Estimates for ideal, clean interfaces

* Au(001)/MgF$_{2}$(101) stack: estimated r²SCAN+rVV10 (remark: this method failed a lab check: a work of adhesion's change between two substrates) ideal work of separation (W$_{sep}$) 0.47 J/m2